amorphous silicon-boron-carbon (27 at.% Si, 26 at.% B and 47 at.% C, 2.455 g/cc) by ML-r2SCAN (remark: a learned potential made the glass) → static dielectric constant ε0 12.4
amorphous Ge–Te–S (7 at.% Ge, 41 at.% Te and 52 at.% S) by ML-r2SCAN (remark: a learned potential made the glass) → static dielectric constant ε0 17.1
amorphous Ge–Sb–Te (4 at.% Ge, 12 at.% Sb and 84 at.% Te) by ML-r2SCAN (remark: a learned potential made the glass) → static dielectric constant ε0 41.1
amorphous La0.58Y0.28Pb0.14Ox by ML-r2SCAN (remark: a learned potential made the glass) → static dielectric constant ε0 23.5